Surrogate-model predictions

ML-estimated r²SCAN+rVV10 run on Si2N2O(010)/RuAl(110) interface (remark: this method failed its lab check) finished: work of separation = 2.3 J/m²
ML-estimated r²SCAN+rVV10 run on rhombohedral InSe(0001)/orthorhombic BaCu2S2(100) interface finished: work of separation = 0.53 J/m²